Neural-network predictions.

ML-r2SCAN meta-GGA predicts that Cu$_4$O(PO$_4$)$_2$ (#7) has an energy of formation of -1.55 eV per atom. ML-r2SCAN+rVV10 gives a (0 0 1) slab of RaAgAuGeS$_4$ (#5) an ionization potential of 4.84 eV. ML-r2SCAN meta-GGA gives Ba$_3$Hf$_3$ZrTa$_6$O$_{26}$ (#146) (temperature: 300) a mean lattice thermal conductivity with one isotope of each element at 300 K by the Boltzmann equation in r2SCAN of 2.95 W/(m K). ML-HSE06 hybrid DFT gives KLiBe$_4$Ga$_2$Te$_8$ (#1) an estimated band gap of 2.17 eV.